# Approximate values from a learned model for materials that may not exist

- junction between SiGe (Ge fraction 0.625) and SiGe (Ge fraction 0.75), coherently strained to (001)-oriented Ge: ML-HSE06 + spin-orbit coupling (remark: this method failed a lab check) conduction band discontinuity ΔEc (positive if higher in Si0.25Ge0.75) 0.14 eV
- junction between MgZnO (Mg fraction 0.25) and AlGaN (Al fraction 0.9375), coherently strained to (10−10)-oriented ZnO: ML-HSE06 + spin-orbit coupling (remark: this method failed a lab check) conduction band discontinuity ΔEc (positive if higher in Al0.9375Ga0.0625N) 1.07 eV